A fitted model's guesses for known or invented materials (not first-principles results):

ML-r²SCAN run on La5GeIr2Rh3Au (P63/mmc) finished: lightness in the CIE L*a*b* color space = 77.2
ML-r2SCAN+rVV10 shifted to the HSE06 gap run on Sr7Br2Cl12 (P-6) finished: refractive index perpendicular to the c axis at 589 nm = 1.80
ML-r²SCAN run on Ba2Mg4SiGe (#58) finished: ε_2 at 1.25 eV excluding the intraband (Drude) term = 16.6
ML-HSE run on Na2RbLaF6 (sodium rubidium lanthanum fluoride) (#2) finished: predicted band gap with SOC = 8.59 eV
ML-r²SCAN run on Ge(AsO4)F (#62) finished: electronic polarizability volume = 8.4 Å³ per formula unit
ML-HSE06 + SOC run on junction between InAs1−xPx (x = 0.875) and Al0.5Ga0.5As0.6875P0.3125 on a (001) In0.375Al0.625As substrate finished: predicted energy gap of InAs0.125P0.875 = 1.25 eV
ML-r²SCAN run on Y4Ti3O12 (P21/c) finished: net magnetization = 0.000 μB per atom
ML-r²SCAN run on ZrIr5Pt intermetallic (#123) finished: plasma frequency along the direction where it is lowest = 4.92 eV
ML-r2SCAN+rVV10 run on RbCeSe2 (rubidium cerium selenide) (#166) finished: A^U = 0.83
ML-r2SCAN with HSE06 band edges run on Ni3Sn4 in contact with N-terminated diamond(110) (remark: this method failed a lab check) finished: p-type Schottky barrier = 3.02 eV
ML-r2SCAN+U run on ZnW2O2(SbO4)2 (Fddd) finished: dE_g/dP = -62 meV/GPa
ML-r²SCAN run on SrMn2ZnAu12 (Cm) finished: reflectance trough wavelength = 471 nm
ML-r2SCAN and r2SCAN+rVV10 run on ZnInGaTeS3 (P1) finished: birefringence Δn = 0.073
ML-r2SCAN+U shifted to the HSE06 gap run on lithium hexafluorophosphate (LiPF6) (#148) finished: refractive index along the c axis at 589 nm = 1.38
ML-r2SCAN+U run on RbPu3Ti3F17 (rubidium plutonium titanium fluoride) (#64) finished: rms band velocity at the Fermi level = 0.480 ×10⁵ m/s
ML-r²SCAN run on Ti6PtMg (Pm-3) finished: A^U = 0.235